Machine-learning estimates, not calculations

According to surrogate hybrid DFT (HSE06), substitutional Li on the Hf site neighboring substitutional S on the O site in m-hafnium dioxide (remark: shallow levels aren't counted) has an ε(5+/3+) − E$_{v}$ of 1.23 eV.